# Neural-network predictions for real and hypothetical materials

When YMo₂F₁₁ (Ibam, no. 72) is calculated with ML-r²SCAN+U, the energy separation to the next conduction band of the same spin is 0.0 eV.